Properties predicted by machine learning for possibly hypothetical materials:

According to ML-DFT (r2SCAN), Pr$_2$Nd$_6$ScNb$_2$Zn$_4$Rh (Cm) has an imaginary dielectric function ε$_2$ (interband only) at 3 eV of 12.9. According to ML-r²SCAN+rVV10 shifted to the HSE06 gap, K$_2$AuSbS$_4$ (Pbcm) has a 589 nm birefringence of 0.28. According to ML-r²SCAN+rVV10, CaTc$_2$O$_8$ (P$\bar{3}$m1) has an energy offset between the first and second valence bands of 0.001 eV. At the ML-DFT (r2SCAN) level, HfCoAuAl (P$\bar{3}$m1) shows an imaginary dielectric function ε$_2$ (interband only) at 5 eV of 9.6. According to ML-DFT (r2SCAN), YCu$_3$Al$_4$O$_{12}$ (Im$\bar{3}$) has a site magnetic moment (max.) of 0.81 Bohr magnetons. According to ML-r²SCAN+rVV10, BaRhCuBi2 (P21/m) has an imaginary dielectric function ε$_2$ (interband only) at 1 eV of 24.8. At the ML-r²SCAN+rVV10 with HSE06 band edges level, Mg$_2$Si(110) on Cu$_2$ZnSnS$_4$(100) shows a conduction band discontinuity ΔE$_c$ (positive if higher in Mg$_2$Si) of -0.23 eV. According to ML-r²SCAN+U shifted to the HSE06 gap, Na2LaAgBr2Cl4 (C2) has a ν$_d$ of 36.8.